Rough figures, taken from calculations and perturbed at random

crystal	space group	system	theory	remark	result
InGaZnO4	P2/m	W on In's site next to a vacancy of Ga, an ordered alloy	approximate HSE06	W_In–v_Ga can rearrange into a lower defect; W_In(+3) may not be converged; v_Ga(-1) can rearrange into a lower defect; v_Ga can rearrange into a lower defect	binding energy associated with W_In(+3) + v_Ga(-1) → W_In–v_Ga(+2) 1.73 eV
wurtzite ZnO	-	interstitial Mo atom carrying total charge +3, unpaired electrons: 3	approximate HSE06	In r2SCAN a form with the displaced host atom further from the guest, or the host further rearranged, lies up to 0.2 eV below the lowest compact form	diffusion barrier (within the (0 0 1) plane) 0.82 eV
β-Si3N4	-	Si at a site normally held by N and a single B atom replacing Si on neighbouring sites	approximate HSE06	B_Si–Si_N(0) can rearrange into a lower defect; B_Si–Si_N(-2) can rearrange into a lower defect; B_Si–Si_N can rearrange into a lower defect	transition level for 0/-2 relative to the VBM 4.14 eV
cubic Sc2O3	Ia-3	V_O-V_Sc complex	approximate HSE06	the host may rearrange around v_O–v_Sc(+2)	+2/-1 charge-state transition energy above the VBM 0.96 eV
HfZrO4	Pc	Si on the Hf sublattice adjacent to Mg substituting for Hf, an ordered alloy	approximate HSE06	the host may rearrange around Mg_Hf–Si_Hf(0); the host may rearrange around Mg_Hf(0)	neutral binding energy 2.18 eV
monoclinic HfO2	P21/c	complex of Ti substituting for Hf and a H atom at an interstitial site	approximate HSE06	-	association energy for Ti_Hf(-2) + H_i(-1) → Ti_Hf–H_i(-3) -0.46 eV
4H-SiC	P63mc	Si substituting for C directly beside a vacancy on the C sublattice	approximate HSE06	Si_C–v_C can rearrange into a lower defect	binding energy at E_F = the valence band's top 0.2 eV
WC-type TaN	-	F(N) diffusing via V(N)	approximate r2SCAN	-	diffusion barrier (within the (0 0 1) plane) 3.64 eV
h-BN	-	B substituting for N	approximate HSE06	-	ε(0/-1) referenced to the valence band edge 3.25 eV
zinc-blende ZnTe	-	vacancy left by a missing Zn atom in the first coordination shell of N on the Te sublattice	approximate HSE06	N_Te–v_Zn(+2) can rearrange into a lower defect; the host may rearrange around N_Te–v_Zn(+2); N_Te–v_Zn can rearrange into a lower defect	binding energy at E_F = the valence band's top 0.16 eV
β-Ga2O3	-	C on O's site next to Cl on O's site	approximate HSE06	C_O–Cl_O(+5) may not be converged; the host may rearrange around C_O–Cl_O(+5)	E(+5/+1) − E_VBM 1.72 eV
hexagonal GaN	-	P on N's site next to a vacancy of Ga	approximate HSE06	P_N–v_Ga can rearrange into a lower defect	transition level for -2/-3 relative to the VBM 3.07 eV
zinc-blende CdTe	-	P on Te's site next to a vacancy of Cd	approximate HSE06	the host may rearrange around P_Te–v_Cd(-1); P_Te–v_Cd can rearrange into a lower defect	pair binding energy at total charge -1 0.51 eV
bixbyite Y2O3	-	extra, interstitial O atom next to an O atom at an interstitial site	approximate HSE06	-	thermodynamic charge transition level (+2/+1) from the valence band 0.14 eV
diamond cubic Si	Fd-3m	C-on-Si substitution adjacent to one Pt atom in place of a host Si atom	approximate HSE06	-	binding energy with the Fermi level at the valence band's top 0.46 eV
InGaAs2	P-4m2	interstitial Ti atom carrying total charge +2, ordered zinc-blende, unpaired electrons: 2	approximate r2SCAN	-	migration barrier (within the (0 0 1) plane) 1.24 eV
MgO	Fm-3m	Sb migration by the interstitial mechanism, rock-salt, charge +5	approximate HSE06	1 of the search's elastic bands or relaxations gave no result, which could hide a lower path; In r2SCAN another form that isn't compact lies up to 0.5 eV below the one that the barrier counts from	rate-limiting migration barrier (in all three dimensions) 4.01 eV
diamond (C)	-	substitutional N on the C site and an interstitial C atom side by side	approximate HSE06	-	+1/0 charge-state transition energy above the VBM 0.92 eV
θ-Al2O3	-	diffusing Zn interstitials in charge state +2	approximate r2SCAN	-	migration barrier (along [0 1 0]) 1.16 eV
CoSi2	Fm-3m	B on Si moving with a neighbouring V_Si, fluorite-type	approximate r2SCAN	-	migration energy (in all three dimensions) 1.62 eV
ZrSiO4	I41/amd	nearest-neighbour pair of one Y atom in place of a host Zr atom and the N_O substitutional defect	approximate HSE06	the host may rearrange around N_O–Y_Zr(+1)	reaction energy gain for N_O(+2) + Y_Zr(-1) → N_O–Y_Zr(+1) 0.88 eV
baddeleyite (ZrO2)	-	Ca_Zr-Sc_Zr complex	approximate HSE06	the host may rearrange around Ca_Zr–Sc_Zr(0); the host may rearrange around Ca_Zr–Sc_Zr(-1)	ε(0/-1) referenced to the valence band edge 1.03 eV
Ag	-	vacancy-mediated Cr_Ag (V_Ag partner), fcc	approximate r2SCAN	-	long-range migration barrier (in all three dimensions) 0.74 eV
wurtzite AlN	-	V_Al-V_N complex	approximate HSE06	v_Al can rearrange into a lower defect	energy gain upon v_Al(+1) + v_N(+1) → v_Al–v_N(+2) 2.88 eV
α-quartz SiO2	-	extra, interstitial fluorine atom beside fluorine in place of one oxygen atom	approximate HSE06	F_i can rearrange into a lower defect	defect-pair binding energy for F_O(+1) + F_i(-1) → F_O–F_i(0) 3.47 eV
ZnSe	F-43m	nickel migration by the vacancy mechanism, zinc-blende, on Zn's site, paired with a vacancy of Zn, charge -2, unpaired electrons: 2	approximate r2SCAN	-	long-range migration barrier (in all three dimensions) 1.17 eV
InP	F-43m	substitutional Be on the In sublattice diffusing with a In vacancy carrying total charge -4, zinc-blende	approximate HSE06	The guest and the vacancy have formal charges of one sign, so they may repel, and be kept together only by the definition	migration barrier (in all three dimensions) 2.41 eV
GaSb	-	-1 state of N in interstitial configuration, zinc-blende	approximate HSE06	r2SCAN's barrier changed by -0.35 eV from the smaller supercell to the larger, so it may not be converged in the cell's size; The final single points moved r2SCAN's barrier by +0.31 eV, so it depends on the k-points, or on which electronic state a run finds	migration barrier (in all three dimensions) 1.01 eV
HfSiO4	I41/amd	La_Hf-V_O pair	approximate HSE06	-	-2/-3 level relative to the VBM 7.23 eV
cubic GaAs	-	complex of a missing arsenic atom and a vacant gallium site	approximate HSE06	v_As can rearrange into a lower defect; v_Ga can rearrange into a lower defect	binding energy (positive if they attract) (v_As(+1) + v_Ga(0) → v_As–v_Ga(+1)) 2.18 eV
zinc-blende ZnS	-	+3 state of mobile interstitial Al	approximate r2SCAN	In r2SCAN a form with the displaced host atom further from the guest, or the host further rearranged, lies up to 0.3 eV below the lowest compact form	long-range migration barrier (in all three dimensions) 1.68 eV
cubic In2O3	-	complex of W at an In site and a Zr_In substitution	approximate HSE06	-	transition level for +4/+3 relative to the VBM 2.39 eV